# Surrogate-model predictions for known or invented materials

We ran ML-r2SCAN with HSE06 band edges on a Ni3Ge/InGaP2(110) stack (remark: this method failed a lab check) and found that its ΦBn is 0.80 eV.